ML-r2SCAN gives hexagonal GaIrTa [P-6m2, #187] a largest principal value of ω_p of 7.33 eV.
ML-r2SCAN gives YbRuSi [P4/nmm] a largest principal value of ω_p of 2.89 eV.
ML-r2SCAN gives tetragonal Au3MgPd4 [I4/mmm, #139] a largest principal value of ω_p of 5.15 eV.
ML-r2SCAN predicts that tetragonal MnP2ScW [I-4m2, #119] has a largest principal value of ω_p of 3.64 eV.